Neural-network predictions for known or invented materials (not calculations).

| compound | space group | system | theory | remark | result |
|---|---|---|---|---|---|
| Pt(110) [Fm-3m]/AlGaN2(010) [Pmc2_1] [wurtzite (10-10)] Schottky contact | - | - | ML-r²SCAN+rVV10 with HSE06 band edges | this method failed a lab check | electron barrier 2.52 eV |
| Sb(0001)/Al-terminated AlB2(10−14) interface | - | - | ML-r²SCAN+rVV10 | this method failed a lab check | work of separation 0.78 J/m² |
| K2BiNp2S6 | #12 | - | ML-HSE06 hybrid DFT | - | estimated band gap 0.33 eV |
| Ta5Cr4Fe | P4/mmm | (211) surface | ML-RPBE | - | adsorption energy of N by RPBE -2.29 eV |
| (100) Zn2YIrO6 surface | #148 | - | ML-r2SCAN meta-GGA | - | ionization potential 4.84 eV |
| Ba2Zn5Si3 | #72 | - | ML-r2SCAN meta-GGA | - | plasma frequency 3.34 eV |
| Se-doped Co at 800 K | - | - | ML-r2SCAN meta-GGA | - | free energy of segregation to grain boundaries -0.76 eV |
| (010) VNb2Cl6 surface | #2 | - | ML-r²SCAN+rVV10 | - | ionization potential 4.89 eV |
| ZnHg2Sb2Te4S2 | #15 | - | ML-r²SCAN, without spin-orbit coupling, averaged at 300 K, over all directions | - | mean hole mass 0.49 mₑ |
| Ba4V5ZnGe2C2 | #187 | - | ML-r2SCAN meta-GGA | - | plasma frequency 1.86 eV |
| (0001) CsV(SeO4)2 surface | #147 | from the bulk band edges | ML-r²SCAN+U | - | ionization potential 4.61 eV |
| ScTa2InSe4O4 | #2 | - | ML-r²SCAN+U+rVV10 | - | shear modulus 33.8 GPa |
| crystalline PtPb gate electrode on ZrO2, with 4.5 interfacial O atoms per nm² | - | - | ML-r2SCAN meta-GGA | a learned potential made the glass; this method failed a lab check | effective work function 5.16 eV |
| amorphous B–Y–Al–O (18.8 at.% B, 14.8 at.% Y, 6.4 at.% Al and 60 at.% O) | - | - | ML-r²SCAN+rVV10 | a learned potential made the glass | density 3.71 g/cm³ |
| La2HfN2Se2 | #1 | - | ML-r2SCAN meta-GGA | - | estimated band gap 1.86 eV |
| HoTe5Hg2 | #162 | - | ML-r2SCAN meta-GGA | - | resistivity at 300 K 104 μΩ cm |
| GeMo2N4 | #36 | interchange of one Mo atom and one Ge atom, charge: 0 | ML-r2SCAN meta-GGA | - | energy to exchange two nearby atoms 3.40 eV |
| Pt5Se4(001) [P2_1/c]/PtAl(100) [P2_13] | - | - | ML-r²SCAN+rVV10 | this method failed a lab check | work of separation 1.67 J/m² |
| amorphous Si64Ta36 | - | - | ML-r2SCAN meta-GGA | a learned potential made the glass | density 9.22 g/cm³ |
| BaSr2As2S6 | #9 | at 300 K | ML-r2SCAN meta-GGA | - | isotopically pure lattice thermal conductivity 0.51 W/(m K) |
| BeBiSb | #5 | - | ML-HSE06 hybrid DFT | - | estimated band gap 0.24 eV |
| Li2Al2FeNi4Sn2 | #156 | - | ML-r2SCAN meta-GGA | - | estimated band gap 0.00 eV |
| amorphous Ta–Mg–O–N (29 at.% Ta, 1.9 at.% Mg, 58.8 at.% O and 10.4 at.% N) | - | - | an ML model of a learned potential | - | density 6.09 g/cm³ |
| GaN(110) [F-43m]/InGaSb2(100) [P-4m2] [zincblende (110)] | - | - | ML-r²SCAN+rVV10 | this method failed a lab check | work of separation 1.00 J/m² |